Approximate values from a learned model.

Ni2Sb in P4/nmm, Ni and Sb on each other's sites, charge: 0 by ML-r²SCAN -> energy to exchange two nearby atoms 2.9 eV
RhRu in Pnma, Ru and Rh on each other's sites, charge: 0 by ML-r²SCAN -> energy to exchange two nearby atoms 0.1 eV
LiBaLuS3 in C2/m, one barium and one lutetium atom with their lattice sites swapped, charge: 0 by ML-r²SCAN+rVV10 -> energy to exchange two nearby atoms 2.4 eV
lacunar spinel GaTi4S8, one gallium and one titanium atom with their lattice sites swapped, charge: 0 by ML-r²SCAN -> energy to exchange two nearby atoms 1.6 eV
AuNiAl2 in Cmcm, Al and Ni on each other's sites, charge: 0 by ML-r²SCAN -> energy to exchange two nearby atoms 1.7 eV
MgZn3O4 in Pmn21, one magnesium and one zinc atom with their lattice sites swapped, charge: 0 by ML-r²SCAN -> energy to exchange two nearby atoms 0.0 eV
Pd5CuZn2 in Pbam, one zinc and one copper atom with their lattice sites swapped, charge: 0 by ML-r²SCAN -> energy to exchange two nearby atoms 0.1 eV
Ni3Ge in Pm-3m, one germanium and one nickel atom with their lattice sites swapped, charge: 0 by ML-r²SCAN -> energy to exchange two nearby atoms 1.8 eV
LiCr2NbS6 in P-3m1, one chromium and one niobium atom with their lattice sites swapped, charge: 0 by ML-r²SCAN+rVV10 -> energy to exchange two nearby atoms 0.2 eV
Cs2AlBS4 in I-4, Al and B on each other's sites, charge: 0 by ML-r²SCAN -> energy to exchange two nearby atoms 0.2 eV
MgZrPt4Zn2 in P4/mmm, Zr and Pt on each other's sites, charge: 0 by ML-r²SCAN -> energy to exchange two nearby atoms 2.4 eV
ScAlTiO5 in P4/nmm, one aluminum and one titanium atom with their lattice sites swapped, charge: 0 by ML-r²SCAN -> energy to exchange two nearby atoms 0.7 eV
SrMg5Ga2 in Immm, one gallium and one magnesium atom with their lattice sites swapped, charge: 0 by ML-r²SCAN -> energy to exchange two nearby atoms 0.7 eV
WS2 in P63/mmc, one tungsten and one sulfur atom with their lattice sites swapped, charge: 0 by ML-r²SCAN+rVV10 -> energy to exchange two nearby atoms 10.8 eV
PdAuZn6 in C2/m, Pd and Au on each other's sites, charge: 0 by ML-r²SCAN -> energy to exchange two nearby atoms -0.1 eV
ZrSnS3 in Pnma, one tin and one zirconium atom with their lattice sites swapped, charge: 0 by ML-r²SCAN+rVV10 -> energy to exchange two nearby atoms 2.1 eV
Sc5Tl6 in Immm, Tl and Sc on each other's sites, charge: 0 by ML-r²SCAN -> energy to exchange two nearby atoms 1.1 eV
Cu2WO6 in Pbcn, one tungsten and one oxygen atom with their lattice sites swapped, charge: 0 by ML-r²SCAN -> energy to exchange two nearby atoms 8.2 eV
AgInMo2O8 in P2/c, one silver and one indium atom with their lattice sites swapped, charge: 0 by ML-r²SCAN -> energy to exchange two nearby atoms 0.8 eV
FeSi in P213, one iron and one silicon atom with their lattice sites swapped, charge: 0 by ML-r²SCAN -> energy to exchange two nearby atoms 2.6 eV
Zr3GeC2 in P63/mmc, one germanium and one zirconium atom with their lattice sites swapped, charge: 0 by ML-r²SCAN -> energy to exchange two nearby atoms 5.6 eV
LaRh2Zn2 in P4/mmm, one rhodium and one zinc atom with their lattice sites swapped, charge: 0 by ML-r²SCAN -> energy to exchange two nearby atoms 1.0 eV
Zn12Os3Ru in P3112, Zn and Ru on each other's sites, charge: 0 by ML-r²SCAN -> energy to exchange two nearby atoms 0.1 eV
Ti3MoZn2 in Cmmm, Mo and Zn on each other's sites, charge: 0 by ML-r²SCAN -> energy to exchange two nearby atoms 0.7 eV
YRuGe in Pnma, one ruthenium and one germanium atom with their lattice sites swapped, charge: 0 by ML-r²SCAN -> energy to exchange two nearby atoms 2.0 eV
BaLu2S4 in Pnma, one barium and one lutetium atom with their lattice sites swapped, charge: 0 by ML-r²SCAN+rVV10 -> energy to exchange two nearby atoms 2.7 eV
Ca3Si8Pd3Rh2 in Ima2, one rhodium and one silicon atom with their lattice sites swapped, charge: 0 by ML-r²SCAN -> energy to exchange two nearby atoms 0.7 eV
DyScS3 in Pnma, one dysprosium and one scandium atom with their lattice sites swapped, charge: 0 by ML-r²SCAN -> energy to exchange two nearby atoms 1.1 eV
zinc-blende InN, one indium and one nitrogen atom with their lattice sites swapped, charge: 0 by ML-r²SCAN -> energy to exchange two nearby atoms 8.7 eV
LaMgRh4 in F-43m, one lanthanum and one magnesium atom with their lattice sites swapped, charge: 0 by ML-r²SCAN -> energy to exchange two nearby atoms 0.1 eV
Ti8CN7 in Fm-3m, one carbon and one nitrogen atom with their lattice sites swapped, charge: 0 by ML-r²SCAN -> energy to exchange two nearby atoms 0.0 eV
Ta4PtC3 in P63/mmc, one tantalum and one platinum atom with their lattice sites swapped, charge: 0 by ML-r²SCAN -> energy to exchange two nearby atoms 4.2 eV